Surrogate-model predictions

According to ML-estimated HSE, a pair made of a sulfur atom occupying an oxygen lattice site and a silicon atom occupying a zirconium lattice site (SO–SiZr) in ordered Hf$_{0.5}$Zr$_{0.5}$O$_2$ (Pc) (an ordered alloy) (remark: shallow levels aren't counted) has a (0/-) thermodynamic transition level above the valence band edge of 5.55 eV.

At the ML-predicted HSE level, a pair made of a selenium atom occupying an oxygen lattice site and copper in an interstitial position ($\mathrm{Se_{O}}$–$\mathrm{Cu_{i}}$) in alpha-aluminum(III) oxide (R$\bar{3}$c) shows an E$_b$ for ($\mathrm{Se_{O}}$–$\mathrm{Cu_{i}}$) (q = +3) from $\mathrm{Se_{O}}$ (q = +1) + $\mathrm{Cu_{i}}$ (q = +2) (energy cost of separating the pair) of -0.14 eV.

According to surrogate HSE, a pair made of iron in an interstitial position and iron in an interstitial position ($\mathrm{Fe_{i}}$–$\mathrm{Fe_{i}}$) in c-boron nitride has an E$_b$ for neutral defects (energy cost of separating the pair) of 1.06 eV.

At the estimated HSE level, Nb on Hf's site next to Se on O's site in monoclinic HfO2 (P21/c) (remark: shallow levels aren't counted) shows a (+/0) thermodynamic transition level above the valence band edge of 3.68 eV.

According to ML-estimated HSE, a pair made of a tin atom occupying a zirconium lattice site and hydrogen in an interstitial position ($\mathrm{Sn_{Zr}}$–$\mathrm{H_{i}}$) in m-zirconium(IV) oxide has an E$_b$ for ($\mathrm{Sn_{Zr}}$–$\mathrm{H_{i}}$) (q = -1) from $\mathrm{Sn_{Zr}}$ (q = 0) + $\mathrm{H_{i}}$ (q = -1) (energy cost of separating the pair) of 0.52 eV.

According to ML-HSE, a pair made of a boron atom occupying a silicon lattice site and nitrogen in an interstitial position ($\mathrm{B_{Si}}$–$\mathrm{N_{i}}$) in 4H-carborundum has an E$_b$ for E$_F$ at the CBM (energy cost of separating the pair) of 0.38 eV.

At the surrogate HSE level, a pair made of fluorine in an interstitial position and lithium in an interstitial position ($\mathrm{F_{i}}$–$\mathrm{Li_{i}}$) in gallium mononitride (remark: shallow levels aren't counted) shows a (2+/0) thermodynamic transition level above the valence band edge of 0.28 eV.

According to ML-predicted HSE, a vacancy of In next to interstitial Na in bixbyite In2O3 (Ia-3) (remark: shallow levels aren't counted) has a (+/2-) thermodynamic transition level above the valence band edge of 1.54 eV.